Approximate values from a learned model (not simulated directly):

ML-DFT (r2SCAN) run on Co₂HgPt₁₄Au (C2/c) finished: incompressibility = 231 GPa
ML-r2SCAN+U+rVV10 run on Rb₂BeI₄ (P6̄) finished: incompressibility = 12.4 GPa
ML-DFT (r2SCAN) run on SrNi₂O₃ (Immm) finished: incompressibility = 145 GPa
ML-DFT (r2SCAN) run on Si₂B₃O₆N (R32) finished: incompressibility = 43.0 GPa
ML-DFT (r2SCAN) run on Sr₃Ge₆O₉N₄ (P2₁/c) finished: incompressibility = 77 GPa
ML-DFT (r2SCAN) run on ZrHf₂O₆ (P3̄1m) finished: incompressibility = 214 GPa
ML-DFT (r2SCAN) run on VSiAs₉P₃S (P4/nmm) finished: incompressibility = 25.5 GPa
ML-DFT (r2SCAN) run on Ga₄Ag₆P₈Ir₃ (Cmmm) finished: incompressibility = 112 GPa